Predictions of a model fitted to DFT for real and hypothetical materials (not simulated directly)

With ML-r2SCAN+rVV10 with HSE06 band edges, we obtain for the La4Ti3O12(0001)/FeP2(001) heterojunction a valence band discontinuity ΔEv (positive if higher in the film) of -2.80 eV.

With ML-r2SCAN+rVV10 with HSE06 band edges, we obtain for R3c LiNbO3(11-20) on R-3c TeO3(0001) a valence band discontinuity ΔEv (positive if higher in the film) of 0.26 eV.

With ML-r2SCAN+rVV10 with HSE06 band edges, we obtain for the monoclinic Ga2O3(100)/LaYO3(001) heterojunction a valence band discontinuity ΔEv (positive if higher in the film) of -1.02 eV.

With ML-r2SCAN+rVV10 with HSE06 band edges, we obtain for the InF3(10-14)/SrBi2Ta2O9(100) heterojunction a valence band discontinuity ΔEv (positive if higher in the film) of -2.48 eV.